Estimates, from a fitted model

So the ML-estimated atomic volume of Sr1.9VLa0.1O4 is 13.57 Å^3.

So the ML-estimated maximum zone-centre phonon frequency of AlTlF6 is 617 cm⁻¹.

So the ML-estimated refractive index of K2Hg3C8F8O8 is 1.49.

So the ML-estimated θ_D of AlSiTa is 428 K.

So the ML-estimated CTE of YCl6 is 26.8 ×10⁻⁶ K⁻¹.

So the ML-estimated energy gap of ReNBr4 is 2.03 electron volts.

So the ML-estimated C_12 of RbBa is 5.7 GPa.

So the ML-estimated hardness of TaNiC2 is 2650 HV.